{"compound": "HgZn3Se4", "space_group": "No. 31", "system": "Cu incorporated on the Hg sublattice", "method": "an ML model of the study of a defect (r2SCAN+rVV10, against HSE06's band edges, with one trapped carrier's self-interaction removed)", "remark": "further charges may be stable", "defect's formation energy in mid-gap, under the growth that favours it [eV]": 0.23}
{"compound": "Al8As7P", "space_group": "No. 216", "system": "Sn incorporated on the As sublattice, growth conditions giving the lowest defect formation energy", "method": "ML-r2SCAN with HSE06 band edges", "remark": "further charges may be stable", "formation energy with Fermi level in mid gap [eV]": 1.35}
{"compound": "barium molybdate (BaMoO4)", "space_group": "No. 88", "system": "interstitial H atom, growth conditions giving the lowest defect formation energy", "method": "ML-r2SCAN with HSE06 band edges", "remark": "further charges may be stable", "formation energy with Fermi level in mid gap [eV]": 0.72}
{"compound": "SiS2", "space_group": "I-42d", "system": "Pd on Si's site", "method": "an ML model of the study of a defect (r2SCAN, against HSE06's band edges)", "remark": "further charges may be stable", "defect's formation energy in mid-gap, under the growth that favours it [eV]": 2.04}
{"compound": "Cu3BiAl2Se6", "space_group": "C2", "system": "Cu vacancy, in the growth that favours it most", "method": "ML-r2SCAN with HSE06 band edges", "remark": "further charges may be stable", "formation energy with Fermi level in mid gap [eV]": -0.13}
{"compound": "strontium oxide (SrO)", "space_group": "No. 225", "system": "Ca incorporated on the Sr sublattice, growth conditions giving the lowest defect formation energy", "method": "ML-r2SCAN with HSE06 band edges", "remark": "further charges may be stable", "formation energy with Fermi level in mid gap [eV]": 0.12}
{"compound": "AlN", "space_group": "F-43m", "system": "Mn on Al's site", "method": "an ML model of the study of a defect (r2SCAN, against HSE06's band edges)", "remark": "further charges may be stable", "defect's formation energy in mid-gap, under the growth that favours it [eV]": 1.34}
{"compound": "olivine-type calcium orthogermanate", "system": "N incorporated on the O sublattice, growth conditions giving the lowest defect formation energy", "method": "ML-r2SCAN with HSE06 band edges", "remark": "further charges may be stable", "formation energy with Fermi level in mid gap [eV]": 2.82}
{"compound": "MgY2PtO5", "space_group": "P4/mbm", "system": "Li on Mg's site, in the growth that favours it most", "method": "ML-r2SCAN with HSE06 band edges", "remark": "further charges may be stable", "formation energy with Fermi level in mid gap [eV]": -0.77}
{"compound": "TlBaSBr", "space_group": "R3m", "system": "K on Ba's site", "method": "an ML model of the study of a defect (r2SCAN+rVV10, against HSE06's band edges)", "remark": "further charges may be stable", "defect's formation energy in mid-gap, under the growth that favours it [eV]": -0.31}
{"compound": "C8H4MnO4", "space_group": "No. 13", "system": "Ti incorporated on the Mn sublattice, growth conditions giving the lowest defect formation energy", "method": "ML-r2SCAN with HSE06 band edges", "remark": "further charges may be stable", "formation energy with Fermi level in mid gap [eV]": 2.32}
{"compound": "W2O3(NbO4)2", "space_group": "No. 62", "system": "native O interstitial, growth conditions giving the lowest defect formation energy", "method": "ML-r2SCAN with HSE06 band edges", "remark": "further charges may be stable", "formation energy with Fermi level in mid gap [eV]": 1.79}
{"compound": "magnesium aluminate (MgAl2O4)", "space_group": "No. 227", "system": "Ce incorporated on the Mg sublattice, growth conditions giving the lowest defect formation energy", "method": "ML-r2SCAN with HSE06 band edges", "remark": "further charges may be stable", "formation energy with Fermi level in mid gap [eV]": 1.71}
{"compound": "Ba2Si3O8", "space_group": "P21/c", "system": "K on Ba's site, in the growth that favours it most", "method": "ML-r2SCAN with HSE06 band edges", "remark": "further charges may be stable", "formation energy with Fermi level in mid gap [eV]": -0.13}
{"compound": "GeO2", "space_group": "P3121", "system": "N on O's site, in the growth that favours it most", "method": "ML-r2SCAN with HSE06 band edges", "remark": "further charges may be stable", "formation energy with Fermi level in mid gap [eV]": 3.01}
{"compound": "CaZn2N2", "space_group": "No. 164", "system": "native Zn interstitial, growth conditions giving the lowest defect formation energy", "method": "ML-r2SCAN with HSE06 band edges", "remark": "further charges may be stable", "formation energy with Fermi level in mid gap [eV]": 3.21}
{"compound": "HfSi7O16", "space_group": "No. 152", "system": "interstitial Cd atom", "method": "an ML model of the study of a defect (r2SCAN, against HSE06's band edges)", "remark": "further charges may be stable", "defect's formation energy in mid-gap, under the growth that favours it [eV]": 1.69}
{"compound": "Te17Se12", "space_group": "P1", "system": "interstitial Cu", "method": "an ML model of the study of a defect (r2SCAN+rVV10, against HSE06's band edges)", "remark": "further charges may be stable", "defect's formation energy in mid-gap, under the growth that favours it [eV]": 0.39}
{"compound": "NaAlSnP2", "space_group": "No. 156", "system": "P-site vacancy, growth conditions giving the lowest defect formation energy", "method": "ML-r2SCAN+rVV10 with HSE06 band edges", "remark": "further charges may be stable", "formation energy with Fermi level in mid gap [eV]": 1.81}
{"compound": "SbAsO3", "space_group": "P21/c", "system": "C on As's site, in the growth that favours it most", "method": "ML-r2SCAN+rVV10 with HSE06 band edges", "remark": "further charges may be stable", "formation energy with Fermi level in mid gap [eV]": 2.68}
{"compound": "Sn3GeO8", "space_group": "No. 67", "system": "Al incorporated on the Ge sublattice, growth conditions giving the lowest defect formation energy", "method": "ML-r2SCAN with HSE06 band edges", "remark": "further charges may be stable", "formation energy with Fermi level in mid gap [eV]": 1.08}
{"compound": "MgCdGe2As4", "space_group": "No. 82", "system": "Ge-site vacancy, growth conditions giving the lowest defect formation energy", "method": "ML-r2SCAN+rVV10 with HSE06 band edges", "remark": "further charges may be stable", "formation energy with Fermi level in mid gap [eV]": 1.74}
{"compound": "MgZnTe2", "space_group": "No. 115", "system": "Zn on the Mg site, growth conditions giving the lowest defect formation energy", "method": "ML-r2SCAN+rVV10 with HSE06 band edges", "remark": "further charges may be stable", "formation energy with Fermi level in mid gap [eV]": -0.04}
{"compound": "Cu2InAlTe4", "space_group": "No. 82", "system": "Cd incorporated on the In sublattice", "method": "an ML model of the study of a defect (r2SCAN+rVV10, against HSE06's band edges)", "remark": "further charges may be stable", "defect's formation energy in mid-gap, under the growth that favours it [eV]": -0.17}